- a-ZrO2 with a largely disordered Cr3Mg overlayer: ML-r²SCAN (remark: a learned potential made the glass; this method failed a lab check) EWF 3.6 eV
- I solute in Ru at 700 K: ML-r²SCAN Gibbs energy of GB segregation -1.4 eV
- Sn4Se3O5 (space group R3m): ML-HSE estimated energy band gap 1.3 eV
- VBO3 (space group R-3c): ML-r2SCAN+U (remark: without LO-TO splitting) highest-frequency Γ mode without LO–TO splitting 1217 cm⁻¹
- BaTa2S6 (space group C2/m): ML-r2SCAN+rVV10 bulk elastic modulus 39 GPa
- TlRu(SeO4)2 (space group Pm-3m): ML-r²SCAN effective hole mass 5 m0
- 4H-SiC (0001)–Ti3Ir interface: ML-r2SCAN with HSE06 band edges (remark: this method failed a lab check) Schottky barrier to the conduction band 0.9 eV
- BaGa2Te2Se2 (space group Cccm): ML-r2SCAN+rVV10 effective hole mass 0.7 m0
- Li4MgIn2SnTe4Se4 (space group P-42m): ML-r2SCAN+rVV10 E_f -0.9 eV per atom
- I4/mcm CuAl2 (101)/Pnma CaSc2O4 (001) stack, lattice match 2: ML-r2SCAN+rVV10 (remark: this method failed a lab check) interface separation energy 1.3 J/m2
- glassy Si28.8B9.1O44.1N18: ML-r2SCAN with HSE06's shift (remark: a learned potential made the glass; this method failed a lab check) estimated Tauc band gap 5.5 eV
- LaCr(PO4)2 (space group P-3): ML-r2SCAN+U E_f -2.9 eV per atom
- RhIrCl6(111) surface (space group C2): ML-r2SCAN+rVV10 surface energy per unit area 0.6 J/m2
- Fe2TaO3 (space group P21/m): ML-r2SCAN+rVV10 (remark: without LO-TO splitting) highest-frequency Γ mode without LO–TO splitting 699 cm⁻¹
- Hf4TlAlPbN2 (space group P3m1): ML-r²SCAN shear elastic modulus 65 GPa
- glassy Si22.7B8Al5.2Ca4O42.8N17.5: ML-r2SCAN with HSE06's shift (remark: a learned potential made the glass; this method failed a lab check) estimated Tauc band gap 5.5 eV
- La26Ga3Bi4Rh2(301) surface (space group I4/mmm): ML-r²SCAN E_vac − EF 2.9 eV
- glassy Te-Sb-In (18 at.% Sb and 14 at.% In, balance Te): ML-r2SCAN+rVV10 (remark: a learned potential made the glass) mass density (ρ) 5.8 g/cm3
- PdRh2Se4 (space group C2/m), neutral Se vacancy, μ_Se at the Se-rich limit: ML-r²SCAN energy of formation 1.8 eV
- C14H10Li2O6 (space group P21/c): ML-r2SCAN+rVV10 (remark: without LO-TO splitting) highest-frequency Γ mode without LO–TO splitting 3413 cm⁻¹
- B2SCo(010) surface (space group Pmma): ML-r²SCAN surface energy per unit area 0.3 J/m2
- Ca2YZrTe4 (space group R3m): ML-HSE estimated energy band gap 0.0 eV
- TbSiPN4(001) surface (space group I-4): ML-r²SCAN (remark: 4f levels left out) valence band maximum below the vacuum level 5.4 eV
- MgCdTe2 (space group Cm), interstitial Mn, in the growth that favours it most: ML-r2SCAN+rVV10 with HSE06 band edges (remark: further charges may be stable) formation energy ΔEf with the Fermi level at the center of the bandgap 1.2 eV
- CdIn22SnO32(001) surface (space group P-42m): ML-GGA-PBEsol surface energy per unit area 0.6 J/m2
- BiTi3As2 (space group I4mm), (001) surface: ML-r²SCAN surface energy per unit area 0.3 J/m2
- 1L MoS2 in contact with Sb (0001): ML-r2SCAN+rVV10 with HSE06 band edges (remark: this method failed a lab check) Schottky barrier to the conduction band 0.2 eV
- Cr5Mo3O20 (space group P1), Cr–Mo exchange defect, charge: 0: ML-r2SCAN+U formation energy of a pair of neighbouring anti-site defects 1.3 eV
- SrLaAlTiO6 (space group R3), Cl on O's site: ML-HSE (remark: further charges may be stable) acceptor level (0/1−) above Ev 4.6 eV
- interface of PbHfO3 with Ba0.5Pb0.5Hf0.25Sn0.75O3, (001) orientation, at the in-plane lattice constant of KTaO3: an ML model of a dielectric-dependent hybrid with spin–orbit coupling (remark: this method failed a lab check) electron barrier from PbHfO3 into Ba0.5Pb0.5Hf0.25Sn0.75O3 0.5 eV
- Y3Ge2SbTe8 (space group C2/m): ML-r²SCAN electronic dielectric constant 13
- Li14Sc2Cu22NiPd21 (space group P4/nmm): ML-r²SCAN shear elastic modulus 44 GPa